Estimates, from a fitted model

For each compound: ML-estimated electrical resistivity [μΩ cm]; ML-estimated total thermal conductivity [W/(m K)]; ML-estimated formation energy [eV per atom]; ML-estimated bulk modulus [GPa]; ML-estimated Debye temperature [kelvin]
YbMnGe3 = 148 4.95 -0.43 78 280
niobium titanium carbide (Nb0.98Ti0.02C0.964) = 43.2 60 -0.73 300 783
Gd9CoSn21GeMo2 = 104 8.1 -0.54 72 227
samarium indium iron oxide (Sm3In0.3Fe0.7O0.87) = 200 0.93 -1.21 72 226
erbium cobalt telluride (Er6CoTe2) = 182 1.68 -0.79 61 194
platinum germanide (Pt3Ge) = 136 1.50 -0.40 230 237
Ta0.1Mo0.9 intermetallic = 7.4 110 -0.07 260 430
CoAs0.25P0.75 = 59 16.7 -0.49 170 492
YbRh4P2 = 106 6.7 -0.99 200 302
Co4B3 = 55 14.8 -0.29 260 618